Surrogate-model predictions

[ML-r2SCAN+rVV10] rhombohedral NdAlO3(11-20) with a cubic ZrB12(110) overlayer (remark: this method failed a lab check: work of separation): ideal work of separation = 2.4 J/m²
[ML-r2SCAN+rVV10] cubic LaTe(100) with a cubic YAg(110) overlayer: ideal work of separation = 1.2 J/m²
[ML-r2SCAN+rVV10] cubic Po(100) with an orthorhombic HfSi2(010) overlayer: ideal work of separation = 1.8 J/m²
[ML-r2SCAN+rVV10] monoclinic ZnSiO3(110) with a rhombohedral HgIn(11-20) overlayer (remark: this method failed a lab check: work of separation): ideal work of separation = 0.7 J/m²
[ML-r2SCAN+rVV10] rhombohedral AlF3(10-14) with a cubic Au(110) overlayer (remark: this method failed a lab check: work of separation): ideal work of separation = 0.4 J/m²
[ML-r2SCAN+rVV10] Pm-3m VTc(110) on Fm-3m ZrO2(110) (remark: this method failed a lab check: work of separation): ideal work of separation = 2.2 J/m²
[ML-r2SCAN+rVV10] P63/mmc Er(0001) on Pnma Sr2Si(010) (remark: this method failed a lab check: work of separation): ideal work of separation = 1.7 J/m²
[ML-r2SCAN+rVV10] tetragonal AgAlS2(101) with a cubic KZnF3(100) overlayer: ideal work of separation = 1.2 J/m²
[ML-r2SCAN+rVV10] cubic Sc3InN(100) with a rhombohedral Ni3C(10-14) overlayer: ideal work of separation = 3.8 J/m²
[ML-r2SCAN+rVV10] tetragonal NbP(103) with a hexagonal La(0001) overlayer: ideal work of separation = 2.9 J/m²
[ML-r2SCAN+rVV10] cubic Na(110) with a cubic RuAl(110) overlayer: ideal work of separation = 1.4 J/m²
[ML-r2SCAN+rVV10] tetragonal HgI2(001) with an orthorhombic Na2PtO2(010) overlayer: ideal work of separation = 0.5 J/m²
[ML-r2SCAN+rVV10] Hf(0001) on Pd2Si(10−11) (Fe2P structure) (remark: this method has passed no lab check, and failed one on pairs that react): ideal work of separation = 3.9 J/m²
[ML-r2SCAN+rVV10] orthorhombic Zn2SnO4(010) [spinel (110)] with a cubic YIr2(110) overlayer (remark: this method failed a lab check: work of separation): ideal work of separation = 3.7 J/m²
[ML-r2SCAN+rVV10] tetragonal V5Si3(100) with a cubic TaC(100) overlayer: ideal work of separation = 3.3 J/m²
[ML-r2SCAN+rVV10] tetragonal TaO2(110) with a cubic YPt2(110) overlayer: ideal work of separation = 2.1 J/m²